| crystal | space group | case | theory | result |
|---|---|---|---|---|
| Mn3Cr2V(PO4)6 | P1, no. 1 | T/K = 300 | ML-r2SCAN+U | median speed (heat carriers) 3.29 km/s |
| GeClF3 | P-3m1 | - | ML-r2SCAN+rVV10 and r2SCAN | mean longitudinal polar phonon 42.6 meV |